Approximate values from a learned model for possibly hypothetical materials (not first-principles results).

When K2Cs4UO6 [P-3m1, no. 164] is calculated with ML-r2SCAN shifted to the HSE06 gap + SOC, the refractive index at 589 nm (across c) is 1.84.
We ran ML-r2SCAN+U shifted to the HSE06 gap on CsY2Ge2F11 [I4/mmm] and found that its refractive index at 589 nm (across c) is 1.60.
When BaCdSnF6 [P42nm, no. 102] is calculated with ML-r2SCAN+U shifted to the HSE06 gap, the refractive index at 589 nm (across c) is 1.67.
We ran ML-r2SCAN+rVV10 shifted to the HSE06 gap on PbBi2Te4 [R-3m] and found that its refractive index at 589 nm (across c) is 6.43.
We ran ML-r2SCAN shifted to the HSE06 gap on Ba3SiO5 [I4/mcm] and found that its refractive index at 589 nm (across c) is 1.87.
We ran ML-r2SCAN shifted to the HSE06 gap on manganese(II) selenite [R3c, no. 161] and found that its refractive index at 589 nm (across c) is 2.01.
When Ge4As2S9 [P-3c1, no. 165] is calculated with ML-r2SCAN shifted to the HSE06 gap, the refractive index at 589 nm (across c) is 4.21.
When Li2RbErF8 [I-4, no. 82] is calculated with ML-r2SCAN shifted to the HSE06 gap, the refractive index at 589 nm (across c) is 1.66.
We ran ML-r2SCAN+rVV10 shifted to the HSE06 gap on Sr8Bi5I [I-4, no. 82] and found that its refractive index at 589 nm (across c) is 4.03.
We ran ML-r2SCAN shifted to the HSE06 gap on Sr5In2O9Br2 [P63/mmc, no. 194] and found that its refractive index at 589 nm (across c) is 1.84.
We ran ML-r2SCAN shifted to the HSE06 gap on scandium orthoniobate [I41md, no. 109] and found that its refractive index at 589 nm (across c) is 2.25.
We ran ML-r2SCAN shifted to the HSE06 gap on RbLi2SbO4 [I-42m, no. 121] and found that its refractive index at 589 nm (across c) is 1.74.
When Na3Tl2I5 [R-3m, no. 166] is calculated with ML-r2SCAN shifted to the HSE06 gap + SOC, the refractive index at 589 nm (across c) is 2.20.
We ran ML-r2SCAN shifted to the HSE06 gap on GeSb4O12 [I4/mmm] and found that its refractive index at 589 nm (across c) is 2.00.
When ordered K0.5Rb0.5TlF4 [I-4, no. 82] is calculated with ML-r2SCAN+rVV10 shifted to the HSE06 gap, the refractive index at 589 nm (across c) is 1.59.
We ran ML-r2SCAN shifted to the HSE06 gap on Cs2KGa9 [I-4m2] and found that its refractive index at 589 nm (across c) is 4.48.